LiReO2F4 [P-42_1m, no. 113] by ML-r2SCAN+rVV10 => electron density of states mass 20.9 m_e
LiAl(AsO4)F [P-1, no. 2] by ML-r²SCAN => electron density of states mass 0.53 m_e
RaLuHI4 [P4/nmm] by ML-r2SCAN+rVV10 => electron density of states mass 0.78 m_e
Mg2BeZn9Cd3Se15 [P2_1/m, no. 11] by ML-r2SCAN+rVV10 => electron density of states mass 0.155 m_e
Cu2HfF8 [I222] by ML-r²SCAN => electron density of states mass 18.9 m_e
LaMg3Bi3 [P6_3/m, no. 176] by ML-r2SCAN+rVV10 => electron density of states mass 1.88 m_e
C10H16F6N10O2Ge [P-1, no. 2] by ML-r2SCAN+rVV10 => electron density of states mass 6.7 m_e
Zn2InGaO5 [R3m, no. 160] by ML-r²SCAN => electron density of states mass 0.231 m_e
Ba5P10H7O2 [P4_1, no. 76] by ML-r2SCAN+rVV10 => electron density of states mass 2.57 m_e
YMgAuO3 [R3m] by ML-r²SCAN => electron density of states mass 1.12 m_e
CsAtCl4 [I4/mcm] by ML-r2SCAN+rVV10 => electron density of states mass 2.33 m_e
Ac6WO12 [R-3] by ML-r²SCAN => electron density of states mass 10.8 m_e